- R-3m KLuS2(0001) on F-43m BAs(110): ML-r2SCAN+rVV10 (remark: this method failed a lab check) work of separation 0.32 J/m²
- Rb<sub>6</sub>SrBr<sub>8</sub> (space group No. 148): ML-r2SCAN+rVV10 electron effective mass 0.41 m_e
- Sr<sub>3</sub>AlN (space group No. 221), neutral N vacancy (V<sub>N</sub>), at the N-rich extreme: ML-r²SCAN formation energy 1.65 eV
- Pd<sub>13</sub>Ni<sub>3</sub> (space group No. 227): ML-r²SCAN resistivity at 300 K 9.4 μΩ cm
- BaSrTiF<sub>6</sub> (space group No. 7): ML-r2SCAN+U bulk modulus 58 GPa
- fcc germanium, dilute Ba impurity: ML-r²SCAN heat of solution from its element 1.90 eV
- Y3Co2Si7 (space group Amm2), (013) surface: ML-r²SCAN surface energy 1.42 J/m2
- Ta<sub>4</sub>NbCu<sub>2</sub>Ge<sub>2</sub>Se<sub>16</sub> (space group No. 160): ML-HSE06 predicted band gap 0.00 eV
- La<sub>2</sub>NbO<sub>5</sub> (space group No. 87): ML-r²SCAN bulk modulus 124 GPa
- La2Ir3Si5 (space group Ibam): ML-r²SCAN (remark: without LO-TO splitting) highest zone-center phonon 395 cm-1
- a-Al<sub>2</sub>O<sub>3</sub> covered by crystalline IrTa: ML-r²SCAN (remark: a learned potential made the glass; this method failed a lab check) effective work function 4.39 eV
- AgAlSiTe<sub>4</sub> (space group No. 1): ML-r2SCAN+rVV10 mean lattice thermal conductivity with one isotope of each element at 300 K by the Boltzmann equation in r2SCAN 2.23 W/(m K)